Estimates, from a fitted model

For each compound: ML-estimated melting point [K]; ML-estimated bulk modulus B [GPa]; ML-estimated Debye temperature [K]; ML-estimated room-temperature thermal conductivity [W/(cm K)]; ML-estimated formation enthalpy [eV atom⁻¹]
F6NiTi | 1014 19.6 398 0.031 -3.06
B4Ni3 | 1596 241 681 0.35 -0.23
Cr3Co | 1719 205 530 0.09 0.04
Li6LaAs3 | 1488 44.8 392 0.024 -0.97
TmTe3Pt3 | 1428 88 184 0.12 -0.72
CsGa(CAs)4 | 705 15.2 159 0.029 0.42
Sr2TeO5 | 1945 112 422 0.019 -2.46
Ba3Ga2 | 890 20.7 138 0.0068 -0.39
Te3Ge2 | 686 23.8 149 0.033 -0.12
K4TePt2SBr10 | 701 15.8 133 0.0047 -1.04
ZrPSe | 1729 104 372 0.043 -1.32
I4/mmm LaMn12 | 1499 103 385 0.037 -0.04
TlCl3 | 437 12.9 123 0.0077 -0.82
As2Rh3STe | 1281 119 277 0.070 -0.50
AlAu | 1170 124 252 0.51 -0.41
EuP4O7 | 904 37.1 330 0.029 -2.43
Nb10.82Fe2.18 | 1909 190 333 0.25 -0.03
V4CoO11 | 1174 74 444 0.024 -2.23
NbI6H | 501 9.9 110 0.009 -0.38
Na8SnO6 | 1362 60 465 0.040 -1.71
CeSb4Ga8 | 830 59 217 0.08 -0.28
PPtSn | 1366 148 324 0.08 -0.55
Pnma NaCaBr3 | 824 20.2 187 0.008 -2.17
MnInAlTe4 | 1106 29.3 182 0.016 -0.51
NbCr | 2138 201 399 0.64 0.00
TeBr2 | 495 13.2 125 0.010 -0.32
Gd3TaO7 | 2427 142 413 0.012 -3.66
La4VSbO7 | 2070 100 328 0.018 -3.26
K1.58Cs0.42TeBr6 | 893 14.5 132 0.0042 -1.14
NaSmTm4Te8 | 1619 41.3 180 0.008 -1.52
(NRb4)2IrCl6 | 768 17.5 150 0.0074 -1.40
Sm7Ta2FeO6F21 | 1406 98 339 0.013 -3.84